Crystal; Method; Remark; Work of separation [J/m²]
R-3m Bi(01-12) on Fddd TiSi2(111); ML-r2SCAN+rVV10; this method failed a lab check; 0.96
Na(100) on a Nb3Au(111) substrate; ML-r2SCAN+rVV10; this method failed a lab check; 1.38
C2/m Ni3Sn4(001) on Fm-3m PbSe(100); ML-r2SCAN+rVV10; this method failed a lab check; 0.84
P63/mmc Re(10-11) on Pnma Ca3SiO(100); ML-r2SCAN+rVV10; this method failed a lab check; 2.01
Ag(100) on a CdGeAs2(110) substrate; ML-r2SCAN+rVV10; this method failed a lab check; 1.27
Mg2Si(110) on a Li3P(0001) substrate, fit 2; ML-r2SCAN+rVV10; this method failed a lab check; 0.80
ZrN(100) on a PtTe2(0001) substrate; ML-r2SCAN+rVV10; this method failed a lab check; 1.23
ZrCoBi(110) on a MoGe2(001) substrate; ML-r2SCAN+rVV10; this method failed a lab check; 3.04
LaNi2(111) on a CaS(100) substrate; ML-r2SCAN+rVV10; this method failed a lab check; 0.99
HfN(100) on a Nb3Au(111) substrate; ML-r2SCAN+rVV10; this method failed a lab check; 3.22
AgIn5Se8(001) on a trigonal SiO2(01-11) substrate; ML-r2SCAN+rVV10; this method failed a lab check; 0.54
FeAl6(001) on a RbBr(100) substrate; ML-r2SCAN+rVV10; this method failed a lab check; 0.34
P213 RhSi(100) on Im-3m Cr(100); ML-r2SCAN+rVV10; this method failed a lab check; 3.33
I4/mmm SnF4(001) on R-3 MgPdF6(01-12); ML-r2SCAN+rVV10; this method failed a lab check; 0.47
P63/mmc GaS(0001) on R-3m PdCoO2(0001); ML-r2SCAN+rVV10; this method failed a lab check; 1.78
P4/nmm SnO(001) on Fm-3m SnTe(100); ML-r2SCAN+rVV10; this method failed a lab check; 0.35